Surrogate-model predictions

estimated HSE06 predicts that Sn on Zn's site next to interstitial Li in wurtzite ZnO (P63mc) (remark: shallow levels aren't counted) has a thermodynamic +3/+1 level above the valence band of 1.92 eV.